These notes report only estimates from a machine-learned model of what the named methods would give, not calculations or measurements. Some random noise has been added.

[ML-r2SCAN] The interface segregation energy for the Cu_i defect where ZrGe2 meets Si(001) (remark: an idealized interface) is -1.2 eV.
The ML-r2SCAN result for the dopant segregation energy of the Ir2Si/Si(111) heterointerface hosting a single Cu interstitial (remark: an idealized interface) is -1.4 eV.
Method: ML-r2SCAN; property: segregation energy (energy change on moving the dopant from inside the semiconductor to its most stable interface site); structure: substitutional B at an interface site in the La (fcc)/Ge(110) stack (remark: an idealized interface); value: -0.78 eV.
With exchange and correlation described by ML-r2SCAN, the interfacial dopant segregation energy for the NiAs/SiGe(001) interface with an interstitial O atom (remark: an idealized interface) is -1.2 eV.
We consider the Mn_i defect at the buried interface of Tm (hcp)-covered SiGe(001) (remark: an idealized interface), for which the ML-r2SCAN segregation energy per atom (most stable interface position minus a position inside the semiconductor) is -1.81 eV.
The ML-r2SCAN value of the segregation energy per atom (most stable interface position minus a position inside the semiconductor) for one F atom in an interstitial position at the plane of contact between amorphous HfO2 and Ge(001) (remark: an idealized interface; a learned potential made the glass) is -1.75 eV.
